Estimated by a model fitted to DFT

cubic Mo (100) covered by hexagonal AuSn (10-10) was studied in ML-r2SCAN+rVV10, where its work of separation (WoS) equals 3.22 J/m^2. cubic ThP (100) covered by cubic ScPt3 (100) was studied in ML-r2SCAN+rVV10, where its work of separation (WoS) equals 3.37 J/m^2. orthorhombic ScAlO3 (001) covered by rhombohedral LaAlO3 (11-20) was studied in ML-r2SCAN+rVV10, where its work of separation (WoS) equals 3.51 J/m^2. Within ML-r2SCAN+rVV10, TaB (111) with a Mo (110) overlayer (remark: this method has passed no lab check, and failed one on pairs that react) is found to have an interfacial cleavage energy of 5.08 J/m^2. Within ML-r2SCAN+rVV10, P-3m1 Ge2As2Te5(0001) on R-3m RbSmSe2(0001) is found to have a work of separation (WoS) of 0.34 J/m^2. Pm-3m TmTl(111) on P212121 BeO2H2(101) was studied in ML-r2SCAN+rVV10 (remark: this method failed a lab check: work of separation), where its work of separation (WoS) equals 1.08 J/m^2. R-3m Bi2Te3(0001) on Pnma Bi2S3(100) was studied in ML-r2SCAN+rVV10, where its work of separation (WoS) equals 0.24 J/m^2. Within ML-r2SCAN+rVV10, Im-3m Mo(110) on Fd-3m MgSc2S4(110) (remark: this method failed a lab check: work of separation) is found to have a work of separation (WoS) of 1.82 J/m^2. Within ML-r2SCAN+rVV10, hexagonal SrIn2P2 (0001) covered by orthorhombic Pb3O4 (110) is found to have a work of separation (WoS) of 1.28 J/m^2. cubic Co2FeAl (111) covered by tetragonal BaNb7O9 (001) was studied in ML-r2SCAN+rVV10, where its work of separation (WoS) equals 2.09 J/m^2. Within ML-r2SCAN+rVV10, cubic Sc3InN (110) covered by orthorhombic ZrSi (010) is found to have a work of separation (WoS) of 1.88 J/m^2. Within ML-r2SCAN+rVV10, orthorhombic AlInN2 (100) [wurtzite (11-20)] covered by tetragonal Pb2ZrTiO6 (100) [perovskite (110)] is found to have a work of separation (WoS) of 2.38 J/m^2. monoclinic LaVO4 (001) covered by rhombohedral PdCoO2 (0001) was studied in ML-r2SCAN+rVV10 (remark: this method failed a lab check: work of separation), where its work of separation (WoS) equals 1.62 J/m^2. Within ML-r2SCAN+rVV10, tetragonal TiAl3 (101) covered by cubic YIr2 (111) is found to have a work of separation (WoS) of 4.05 J/m^2. Within ML-r2SCAN+rVV10, cubic KCl (100) covered by tetragonal Y2BiO2 (001) (remark: this method failed a lab check: work of separation) is found to have a work of separation (WoS) of 0.31 J/m^2. Within ML-r2SCAN+rVV10, orthorhombic CsO (011) covered by trigonal La2O2S (0001) is found to have a work of separation (WoS) of 0.18 J/m^2. Within ML-r2SCAN+rVV10, P4132 Mo3Al2C(100) on Pn-3m SiC2N4(100) (remark: this method failed a lab check: work of separation) is found to have a work of separation (WoS) of 2.05 J/m^2. Within ML-r2SCAN+rVV10, tetragonal SrCu2O2 (100) covered by cubic Al (111) (remark: this method failed a lab check: work of separation) is found to have a work of separation (WoS) of 1.56 J/m^2. orthorhombic PtSi (100) covered by tetragonal Pd4Se (110) was studied in ML-r2SCAN+rVV10, where its work of separation (WoS) equals 3.95 J/m^2. monoclinic Co2Al9 (001) covered by tetragonal Mo2N (001) was studied in ML-r2SCAN+rVV10, where its work of separation (WoS) equals 3.46 J/m^2. Within ML-r2SCAN+rVV10, P63/mmc Ru(10-10) on C2/m NbAs2(20-1) is found to have a work of separation (WoS) of 3.89 J/m^2. I4/mcm CoSn2(100) on P63/mmc LiO(0001) was studied in ML-r2SCAN+rVV10 (remark: this method failed a lab check: work of separation), where its work of separation (WoS) equals 0.84 J/m^2. Within ML-r2SCAN+rVV10, Mo2C (111) with an Ir (001) overlayer (remark: this method has passed no lab check, and failed one on pairs that react) is found to have an interfacial cleavage energy of 4.63 J/m^2. tetragonal CuInSe2 (110) covered by tetragonal Pt2Si (100) was studied in ML-r2SCAN+rVV10 (remark: this method failed a lab check: work of separation), where its work of separation (WoS) equals 1.45 J/m^2.